Surrogate-model predictions for possibly hypothetical materials.

Calculations on Ca6MgCo2 (space group Immm) with ML-r2SCAN meta-GGA yield an estimated E$_g$ of 0.00 eV.